Surrogate-model predictions

We ran estimated r2SCAN+rVV10 on a PdCoO2(0001)/TiS2(0001) stack (remark: this method failed a lab check: work of separation) and found that its interface separation energy is 2.75 J/m^2.
When a Co2FeGa(100)/MoSe2(0001) stack is calculated with estimated r2SCAN+rVV10 (remark: this method failed a lab check: work of separation), the interface separation energy is 1.34 J/m^2.
We ran estimated r2SCAN+rVV10 on P63/mmc Dy(0001) on I-4 Ni3P(110) and found that its interface separation energy is 3.46 J/m^2.
We ran estimated r2SCAN+rVV10 on C2/c BiVO4(110) on Pna21 MgGeN2(100) and found that its interface separation energy is 1.53 J/m^2.
We ran estimated r2SCAN+rVV10 on a Na2HgO2(001)/La3TaO7(100) stack and found that its interface separation energy is 0.97 J/m^2.
We ran estimated r2SCAN+rVV10 on a WN(0001)/cubic ZnS(111)A stack (remark: this method failed a lab check: work of separation) and found that its interface separation energy is 1.93 J/m^2.
When W(110) deposited on MgB-terminated MgB2(10−14) (aluminium diboride type) is calculated with estimated r2SCAN+rVV10 (remark: this method has passed no lab check, and failed one on pairs that react), the work of interfacial separation per unit area is 3.38 J/m^2.
We ran estimated r2SCAN+rVV10 on a CuAu3(110)/NbIr3(111) stack and found that its interface separation energy is 3.34 J/m^2.
We ran estimated r2SCAN+rVV10 on a NbAs2(20-1)/YGe(001) stack and found that its interface separation energy is 2.05 J/m^2.
When a Zr2Ni(101)/Na2PtO2(011) stack is calculated with estimated r2SCAN+rVV10 (remark: this method failed a lab check: work of separation), the interface separation energy is 1.57 J/m^2.
When a Ga(111)/TiRu(110) stack is calculated with estimated r2SCAN+rVV10, the interface separation energy is 3.42 J/m^2.
When a ZrW2(110)/TbHg(110) stack is calculated with estimated r2SCAN+rVV10, the interface separation energy is 3.46 J/m^2.
When a LuMg(110)/BaSiF6(11-20) stack is calculated with estimated r2SCAN+rVV10 (remark: this method failed a lab check: work of separation), the interface separation energy is 0.71 J/m^2.
We ran estimated r2SCAN+rVV10 on R-3c Fe2O3(10-11) on I4/mmm Sr4As2O(001) and found that its interface separation energy is 1.69 J/m^2.
We ran estimated r2SCAN+rVV10 on an Os(0001)/Hf(0001) stack and found that its interface separation energy is 5.75 J/m^2.
We ran estimated r2SCAN+rVV10 on a Fe(111)/CaMg2N2(0001) stack (remark: this method failed a lab check: work of separation) and found that its interface separation energy is 1.51 J/m^2.
We ran estimated r2SCAN+rVV10 on a ZrC(100)/Rb2PtS2(001) stack (remark: this method failed a lab check: work of separation) and found that its interface separation energy is 0.38 J/m^2.
When a VIr3(111)/CeO2(110) stack is calculated with estimated r2SCAN+rVV10 (remark: this method failed a lab check: work of separation), the interface separation energy is 1.85 J/m^2.
When P63/mmc SrAgP(0001) on R-3m NiCl2(0001) is calculated with estimated r2SCAN+rVV10, the interface separation energy is 0.54 J/m^2.
We ran estimated r2SCAN+rVV10 on a NbIr(101)/Y2C(0001) stack and found that its interface separation energy is 3.16 J/m^2.
When a Cd(0001)/Ti3AlC(100) stack is calculated with estimated r2SCAN+rVV10, the interface separation energy is 1.8 J/m^2.
When P213 PdGa(100) on Fm-3m HfN(100) is calculated with estimated r2SCAN+rVV10, the interface separation energy is 2.29 J/m^2.
We ran estimated r2SCAN+rVV10 on a BaMoO3(100)/orthorhombic CsPbBr3(010) stack (remark: this method failed a lab check: work of separation) and found that its interface separation energy is 1.18 J/m^2.
When Pbcn Mo2C(101) on Fm-3m Ir(110) is calculated with estimated r2SCAN+rVV10, the interface separation energy is 4.9 J/m^2.
When a Ti5Al2C3(0001)/SnF3(111) stack is calculated with estimated r2SCAN+rVV10 (remark: this method failed a lab check: work of separation), the interface separation energy is 3.92 J/m^2.
When a ScS(100)/CuS2(100) stack is calculated with estimated r2SCAN+rVV10, the interface separation energy is 1.95 J/m^2.
When an Y2C(10-14)/Nb2AlC(0001) stack is calculated with estimated r2SCAN+rVV10, the interface separation energy is 2.95 J/m^2.
When a NbIr3(100)/V2GaC(0001) stack is calculated with estimated r2SCAN+rVV10, the interface separation energy is 6.22 J/m^2.
When a SrNb2O6(010)/InGaSb2(100) [zincblende (110)] stack is calculated with estimated r2SCAN+rVV10, the interface separation energy is 0.45 J/m^2.
When a TiTc(111)/HfS2(0001) stack is calculated with estimated r2SCAN+rVV10 (remark: this method failed a lab check: work of separation), the interface separation energy is 1.96 J/m^2.
When Cmcm FeAl6(001) on R-3m YOF(0001) is calculated with estimated r2SCAN+rVV10 (remark: this method failed a lab check: work of separation), the interface separation energy is 0.66 J/m^2.
We ran estimated r2SCAN+rVV10 on Pt3Sn(111) deposited on CdF2(111) (fluorite type) (remark: this method failed a lab check: a work of adhesion's change between two substrates) and found that its work of interfacial separation per unit area is 0.72 J/m^2.